A fitted model's guesses (not calculations).

| Compound | Space group | Case | Functional | Surface formation energy [J m⁻²] |
|---|---|---|---|---|
| Ca2InHgBi2Au6 | C2 | (021) surface | ML-r²SCAN | 0.6 |